Estimated by a model fitted to DFT

Calculations on the C$_{Ca}$–Si$_{Ca}$ pair in cubic CaF$_2$ with ML-hybrid DFT (HSE06) (remark: shallow levels aren't counted) yield a (3-/4-) transition level below the conduction band of 1.19 eV. With ML-hybrid DFT (HSE06), we obtain for the As$_{N}$–As$_{N}$ pair in AlN (remark: shallow levels aren't counted) a (+/0) donor level below the conduction band of 3.63 eV. Calculations on the Va$_{Hf}$–O$_{i}$ pair in monoclinic HfO$_2$ with ML-predicted hybrid DFT (HSE06) (remark: shallow levels aren't counted) yield a (+/0) donor level below the conduction band of 4.63 eV. With estimated hybrid DFT (HSE06), we obtain for the Li$_{Ga}$–Cl$_{i}$ pair in GaN (remark: shallow levels aren't counted) a (0/-) acceptor level below the conduction band of 2.28 eV. With surrogate hybrid DFT (HSE06), we obtain for B on In's site next to interstitial C in CuAu-I ordered InGaAs2 [P-4m2] (an ordered alloy) (remark: shallow levels aren't counted) a (2+/+) double donor level below the conduction band of 0.33 eV. Calculations on the Cl$_{O}$–Hf$_{Si}$ pair in sinoite (N$_2$OSi$_2$) with ML-predicted hybrid DFT (HSE06) (remark: shallow levels aren't counted) yield a (+/-) transition level below the conduction band of 2.24 eV. Calculations on the Nb$_{C}$–Si$_{C}$ pair in 4H-CSi [#186] with ML-hybrid DFT (HSE06) (remark: shallow levels aren't counted) yield a (2+/+) double donor level below the conduction band of 2.61 eV. Calculations on the Fe$_{Al}$–Si$_{Al}$ pair in alpha-Al$_2$O$_3$ [#167] with ML-estimated hybrid DFT (HSE06) (remark: shallow levels aren't counted) yield a (0/-) acceptor level below the conduction band of 1.13 eV.